# Surrogate-model predictions for possibly hypothetical materials (not calculations)

InBe3Ti4Cs2Se12 (space group F-43m)
functional: ML-r²SCAN+rVV10 and r²SCAN
hole Fröhlich parameter αh: 2.26

CoMn2 (space group I41/amd)
functional: ML-r²SCAN
reflectance at 633 nm: 58.0 %